# A fitted model's guesses for real and hypothetical materials (not calculations)

Calculations on orthorhombic ZrRhZnCu in Pmmm with ML-DFT (r2SCAN) yield a reflectivity at 633 nm of 50.0 %.
Calculations on Hf8Ta5Au4C2N5 in P4/mbm with ML-DFT (r2SCAN) yield a reflectivity at 633 nm of 52.6 %.
With ML-DFT (r2SCAN), we obtain for monoclinic Ba3Pt2Zn4 in C2/m a reflectivity at 633 nm of 55.9 %.
With ML-DFT (r2SCAN), we obtain for tetragonal SmB4Bi2 in I4/mcm a reflectivity at 633 nm of 49.0 %.
Calculations on orthorhombic Nb2Si2Ga in Cmmm with ML-DFT (r2SCAN) yield a reflectivity at 633 nm of 49.0 %.
With ML-DFT (r2SCAN), we obtain for YHf5Ru6 in Cmmm a reflectivity at 633 nm of 52.2 %.
With ML-DFT (r2SCAN), we obtain for tetragonal Sr2MgNi4Si3 in P-4m2 a reflectivity at 633 nm of 58.2 %.
Calculations on tetragonal ErGe3Sb3 in P4/nbm with ML-DFT (r2SCAN) yield a reflectivity at 633 nm of 65.5 %.
Calculations on cubic MgNiPtSn in F-43m with ML-DFT (r2SCAN) yield a reflectivity at 633 nm of 41.6 %.
With ML-DFT (r2SCAN), we obtain for monoclinic Pt4Si in C2/m a reflectivity at 633 nm of 61.9 %.
Calculations on tetragonal Ta2Co9Te in P4/mmm with ML-DFT (r2SCAN) yield a reflectivity at 633 nm of 59.8 %.
Calculations on Zr5Ta3N in P63/mcm with ML-DFT (r2SCAN) yield a reflectivity at 633 nm of 57.8 %.